We used a machine-learned model to estimate what the named method would give for every value below; these are not calculations or measurements. Some random noise has been added.

For a system consisting of Mg on Ge's site next to interstitial Co in diamond-cubic Ge (Fd-3m), the ML-estimated DFT-HSE06 E_bind (energy released on pairing) for neutral pair from neutral constituents is 1.6 eV.
For reference, the ML-estimated DFT-r2SCAN relaxed work of separation (impurity left on the energetically preferred surface) for Pb(001) on WSi2(110) with an amount of chlorine equivalent to 0.58 ML between them (remark: not checked against measurements) is about 0.4 J m-2.
As for a vacancy with four In on neighbouring lattice sites in Si after capturing interstitial niobium, the interstitial detachment energy (cost of moving the added interstitial far from the cluster, all species neutral) with ML-estimated DFT-HSE06 comes out at 0.7 eV.
The relaxed interfacial work of separation obtained with ML-estimated DFT-r2SCAN for In(101) bonded to YF3(111) with 11.8 oxygen atoms per square nanometre in between (remark: not checked against measurements) is 1.3 J m-2.
The association energy for neutral defects (> 0 is attractive) for the Cr-In pair (Cr_Si–In_Si) in diamond cubic Si (Fd-3m), according to ML-estimated DFT-HSE06, is 0.7 eV.
Modelling a vacancy whose nearest neighbours include one Se and one B in germanium (remark: all defects neutral) with ML-estimated DFT-HSE06, one finds that the total cluster binding energy is about 2.20 eV.
Here the interstitial trapping energy (energy before capture minus energy after, neutral charge states throughout) for an extra platinum atom between lattice sites held at a cluster of three Sb substituted next to a vacancy in diamond-cubic Ge is given by ML-estimated DFT-HSE06 as about 2.3 eV.
ML-estimated DFT-HSE06 puts the binding energy Eb for neutral defects (positive means attraction) for a Cr–P defect pair (Cr_Ge–P_Si) in zinc-blende SiGe (compositionally ordered alloy) at about 2.50 eV.
The short answer is that the ML-estimated r²SCAN+rVV10 work of adhesion (energy per area to part the interface into relaxed surfaces, leaving the impurity where the energy is lower) for HfN(110) coated with Nb(110), with 11.0 atoms/nm² of zirconium at the boundary (remark: this method has passed no lab check, and failed one on pairs that react) is 3.2 J m-2.
The ML-estimated DFT-r2SCAN prediction for the best-site segregation energy of sodium at an interstitial site at an interface site in the amorphous HfO2/Si(001) stack (remark: an idealized interface; a learned potential made the glass) is -3.2 eV.
Our ML-estimated DFT-HSE06 estimate of the Eb (neutral defects, energy cost of separating the pair) for a Cu interstitial next to an Al interstitial in diamond cubic silicon (Fd-3m) is 0.4 eV.
